an ML model of a dielectric-dependent hybrid+SOC predicts that the Sr0.5Ca0.5Zr0.75Hf0.25O3/SrHf0.5Zr0.5O3 interface, strained to Ba0.5Pb0.5TiO3 (001) (remark: this method failed a lab check) has a conduction band discontinuity ΔE_c (positive if higher in SrZr0.5Hf0.5O3) of 0.02 eV.

ML-HSE06 gives the (130) surface of FeF3 [P2221] (from the bulk band edges) an ionisation energy of 11.88 eV.

ML-HSE06 predicts that Sn_{In} in AlInTe3 [Cc] (remark: further charges may be stable) has a (+/0) donor level above the valence band of 0.83 eV.

ML-r²SCAN+rVV10 gives RbKMgBr4 [P21/m] a m_e* of 0.37 m_0.

ML-r²SCAN with HSE06 band edges gives S on N's site in Sr2ZnN2 [I4/mmm] (in the growth that favours it most) (remark: further charges may be stable) an energy of defect formation with the Fermi level at the gap centre of 1.63 eV.

ML-r²SCAN+rVV10 predicts that the (311) surface of BaPt4AlGe [Cmmm] has a WF of 3.74 eV.

ML-r2SCAN gives NaAlC2N4 [Pbcn] a static dielectric constant κ of 8.3.

ML-r2SCAN predicts that ReHfN [P4/nmm] has an electron-phonon resistivity at 300 K of 18.9 μΩ·cm.